crystal & space group & method & result \\
\hline
KBa2ReO6 & Fm-3m, #225 & ML-r2SCAN shifted to the HSE06 gap & limiting efficiency of a 0.5-micrometre-thick solar cell based on the direct absorption spectrum 0.5 % \\
NbNiRhGa & Cm, #8 & ML-DFT-r2SCAN & crystal density 9.6 g/cc \\
ScIn7C24S48 & Cm, #8 & ML-HSE06+D3 & magnetic moment per atom 0.000 μB per atom \\
Rb7Ce8Tl8PdF48 & P21/c, #14 & ML-DFT-r2SCAN & crystal density 5.19 g/cc \\